formula, symmetry, method, valence-band density-of-states effective mass [m0]
MgNiDy2O6, P21, ML-r2SCAN+U, 6.3
triclinic Rb₂CdCl₂F₂, P1, ML-r2SCAN+rVV10, 9.0
Cs4Mn3F10, R-3m, ML-r2SCAN+U, 26.2
Cs2NaSiOF5, I4mm, ML-DFT (r2SCAN), 12.9
Cs3Cu2I5, I4/m, ML-r2SCAN+rVV10, 9.6
KGd3O2NI3, Fmmm, ML-r2SCAN+rVV10, 3.30
rhombohedral CaNpO₄, R-3m, ML-DFT (r2SCAN), 6.5
orthorhombic Zr₄Re₂At₃F₁₅, Amm2, ML-r2SCAN+rVV10, 5.5
monoclinic Cs₂ICl₅, P2/c, ML-DFT (r2SCAN), 8.5
tetragonal SrAu₂Te₂, I4₁/amd, ML-r2SCAN+rVV10, 1.12
rhombohedral Rb₃Sc₂Cl₉, R-3c, ML-r2SCAN+rVV10, 3.76
monoclinic NaTlGe₂Br₆, P2/m, ML-r2SCAN+rVV10, 1.46
hexagonal CdSnAu₂F₁₀, P6₃/m, ML-DFT (r2SCAN), 16.2
monoclinic B₃H₆Br₂O₄, P2₁/c, ML-r2SCAN+rVV10, 7.1
PIrO4, C2/c, ML-DFT (r2SCAN), 4.3
C14H14F3NO2, P-1, ML-r2SCAN+rVV10, 10.3